Crystal; Symmetry; Theory; Imaginary part of the interband dielectric function at 0.5 eV
B2 Ir2 Y1; Fddd; ML-DFT-r2SCAN; 39.8
TbIrGaAl4; P4/mmm; ML-DFT-r2SCAN; 25.8
La2Pt3Si; Pmm2; ML-DFT-r2SCAN; 62
Co1 Fe1 Lu1 Zr1; P4mm; ML-DFT-r2SCAN; 42.5